Estimates for ideal, clean interfaces

Calculations on Zr2Si(101) deposited on Cu2ZnGeS4(001) with ML-r²SCAN+rVV10 (remark: this method failed a lab check: work of separation) yield a work of separation of 2.18 J/m^2.

With ML-r²SCAN+rVV10, we obtain for Fd-3m HfW2(111) on P-3m1 MgAl2C2(10-11) (remark: this method failed a lab check: work of separation) a work of separation of 2.79 J/m^2.

Calculations on Ti2AlC(0001) deposited on NdGaO3(110) with ML-r²SCAN+rVV10 (remark: this method failed a lab check: work of separation) yield a work of separation of 3.32 J/m^2.

Calculations on Ag(100) deposited on Gd2BiO2(103) with ML-r²SCAN+rVV10 yield a work of separation of 1.19 J/m^2.

With ML-r²SCAN+rVV10, we obtain for Pm-3m RbCaF3(110) on Ibam SiSe2(010) a work of separation of 0.26 J/m^2.

With ML-r²SCAN+rVV10, we obtain for PdAs2(100) deposited on BaO(100) (remark: this method failed a lab check: work of separation) a work of separation of 0.64 J/m^2.

Calculations on Mo2C(101) deposited on Nb3Pt(111) with ML-r²SCAN+rVV10 yield a work of separation of 5.23 J/m^2.

Calculations on Fm-3m Cu(111) on Pnnm Bi2O2S(110) with ML-r²SCAN+rVV10 (remark: this method failed a lab check: work of separation) yield a work of separation of 0.81 J/m^2.

With ML-r²SCAN+rVV10, we obtain for Ru(0001) deposited on HfSe2(0001) (remark: this method failed a lab check: work of separation) a work of separation of 1.32 J/m^2.

With ML-r²SCAN+rVV10, we obtain for Fm-3m HfN(100) on Fm-3m CaO(100) (remark: this method failed a lab check: work of separation) a work of separation of 0.7 J/m^2.

With ML-r²SCAN+rVV10, we obtain for Nb3Al2C(110) deposited on Rh2S3(001) (remark: this method failed a lab check: work of separation) a work of separation of 3.38 J/m^2.

With ML-r²SCAN+rVV10, we obtain for InP(111)B deposited on MgI2(0001) a work of separation of 0.2 J/m^2.